ML-r2SCAN predicts that ordered Ba0.5Ca0.5TiN2 (space group Pc) has a hole effective mass of 1.7 m₀.

ML-r2SCAN predicts that AlF9Sr2Zn (space group Pnma) has a hole effective mass of 14 m₀.

ML-r2SCAN gives Sc4PaSi3O12 (space group P-1) a hole effective mass of 25 m₀.

ML-r2SCAN predicts that N4WZn3 (space group Pmn21) has a hole effective mass of 1.5 m₀.

ML-r2SCAN gives F5KLiTl (space group P-1) a hole effective mass of 10 m₀.

ML-r2SCAN predicts that AlDyGe2O7 (space group P-1) has a hole effective mass of 5 m₀.

ML-r2SCAN gives LiO2Rh (space group Cm) a hole effective mass of 4 m₀.

ML-r2SCAN gives B3BaLiSe6 (space group Cc) a hole effective mass of 2.1 m₀.

ML-r²SCAN+rVV10 gives KPuCl6 (space group C2/m) a hole effective mass of 4 m₀.

ML-r2SCAN predicts that Ca3LaGaSb4 (space group P1) has a hole effective mass of 0.4 m₀.

ML-r²SCAN+rVV10 gives HfK2Sc2Te6 (space group C2/m) a hole effective mass of 0.4 m₀.

an ML model of a calculation of effective masses (r²SCAN on HSE06+D3's structure, without spin-orbit coupling) gives MnSe4SnTl2 (space group I-42m) a direction-averaged hole mass of 0.6 m₀.

ML-r2SCAN predicts that Bi4Cu3Sc3 (space group I-43d) has a hole effective mass of 1.0 m₀.

ML-r²SCAN+rVV10 gives GaTaO4 (gallium tantalate) (space group Pnc2) a hole effective mass of 3.0 m₀.

ML-r²SCAN+rVV10 predicts that C8H15N3O2S (space group P-1) has a hole effective mass of 9 m₀.

ML-r2SCAN predicts that C7H5I2O2Re (space group C2/m) has a hole effective mass of 6 m₀.